Machine-learning estimates, not calculations

TiIr3(100) (Pm-3m) on an YSi2(103) (I41/amd) substrate; ML-r²SCAN+rVV10; work of separation 5.58 J/m²
HfSi(001) (Pnma) on a RbTbSe2(0001) (R-3m) substrate; ML-r²SCAN+rVV10 (remark: this method failed a lab check: work of separation); work of separation 0.31 J/m²
Cu(100) (Fm-3m) on a ZnAl2Se4(100) (I-4) substrate; ML-r²SCAN+rVV10 (remark: this method failed a lab check: work of separation); work of separation 0.82 J/m²
LuS(100) (Fm-3m) on a ZnSnP2(100) (I-42d) substrate; ML-r²SCAN+rVV10 (remark: this method failed a lab check: work of separation); work of separation 1.04 J/m²
Cd(0001) on YAlO3(001); ML-r²SCAN+rVV10 (remark: this method failed a lab check: a work of adhesion's change between two substrates); work of separation 0.63 J/m²
NbRh3(110) (Pm-3m) on an AgI(100) (F-43m) substrate; ML-r²SCAN+rVV10 (remark: this method failed a lab check: work of separation); work of separation 1.73 J/m²
Im-3m Cr(110) on Pbam Ca2SnO4(010); ML-r²SCAN+rVV10 (remark: this method failed a lab check: work of separation); work of separation 3.54 J/m²
ScAl3(100) (Pm-3m) on a NdTe(100) (Fm-3m) substrate; ML-r²SCAN+rVV10; work of separation 1.26 J/m²
Cmcm YGe(010) on P4/mmm CoPt(101); ML-r²SCAN+rVV10; work of separation 3.21 J/m²
TiSe(10-10) (P63/mmc) on a Rb2Se3(010) (Cmc21) substrate; ML-r²SCAN+rVV10 (remark: this method failed a lab check: work of separation); work of separation 0.56 J/m²
Ia-3 La2O3(110) on Pnma SrHfO3(001); ML-r²SCAN+rVV10; work of separation 1.64 J/m²
ZrSi2(010) (Cmcm) on a Sr2Ru3O10(10-1) (C2/m) substrate; ML-r²SCAN+rVV10; work of separation 4.77 J/m²
TiIr3(100) (Pm-3m) on a CoAl(110) (Pm-3m) substrate; ML-r²SCAN+rVV10; work of separation 5.22 J/m²
WB2(0001) (P63/mmc) on an In(101) (I4/mmm) substrate; ML-r²SCAN+rVV10; work of separation 2.75 J/m²
Ti2InN(0001) (P63/mmc) on a Ge4As2Te7(0001) (R-3m) substrate; ML-r²SCAN+rVV10 (remark: this method failed a lab check: work of separation); work of separation 2.37 J/m²
NiB(010) (Cmcm) on a RbLaSe2(10-14) (R-3m) substrate; ML-r²SCAN+rVV10 (remark: this method failed a lab check: work of separation); work of separation 0.73 J/m²